Output of a DFT surrogate for materials that may not exist (not simulated directly).

crystal; symmetry; method; result
KNa3Po2; No. 115; ML-r²SCAN+rVV10 shifted to the HSE06 gap; ideal solar conversion efficiency of a 0.5 micron thick PV cell without phonon-assisted absorption 21.4 %
BaK2SnTe4; No. 121; ML-HSE06; density 4.54 g/cc